Machine-learning estimates, not calculations

When the (Be_i–Co_i) defect complex in hafnium(IV) silicate in I41/amd is calculated with ML-estimated hybrid DFT (HSE06), the pair binding energy ((Be_i-Co_i)^4+ formed from Be_i^2+ + Co_i^2+, energy released on pairing) is -1.31 eV.
When the (P_O–Ti_Ga) defect complex in monoclinic gallium sesquioxide is calculated with estimated hybrid DFT (HSE06), the pair binding energy ((P_O-Ti_Ga)^2+ formed from P_O^1+ + Ti_Ga^1+, energy released on pairing) is -0.36 eV.
When the (F_O–Na_Ge) defect complex in alpha-quartz germanium(IV) oxide is calculated with ML-hybrid DFT (HSE06), the pair binding energy ((F_O-Na_Ge)^0 formed from F_O^1+ + Na_Ge^1-, energy released on pairing) is 2.59 eV.
We ran estimated hybrid DFT (HSE06) on the (Br_O–H_i) defect complex in m-hafnium(IV) oxide and found that its pair binding energy ((Br_O-H_i)^4+ formed from Br_O^3+ + H_i^1+, energy released on pairing) is -0.43 eV.
When the (Be_Zn–Cl_i) defect complex in zinc telluride is calculated with ML-predicted hybrid DFT (HSE06), the pair binding energy ((Be_Zn-Cl_i)^1- formed from Be_Zn^0 + Cl_i^1-, energy released on pairing) is 0.22 eV.
We ran estimated hybrid DFT (HSE06) on the (Na_Ga–S_N) defect complex in gallium mononitride and found that its pair binding energy ((Na_Ga-S_N)^1+ formed from Na_Ga^0 + S_N^1+, energy released on pairing) is 0.74 eV.
When Si on Zn's site next to interstitial H in InGaZnO4 in P2/m (an ordered alloy) is calculated with surrogate hybrid DFT (HSE06), the pair binding energy (neutral pair from neutral constituents, energy released on pairing) is -0.52 eV.
When Sb on Zr's site next to interstitial H in monoclinic ZrO2 in P21/c is calculated with ML-hybrid DFT (HSE06), the pair binding energy ((Sb_Zr-H_i)^2+ formed from Sb_Zr^1+ + H_i^1+, energy released on pairing) is -0.08 eV.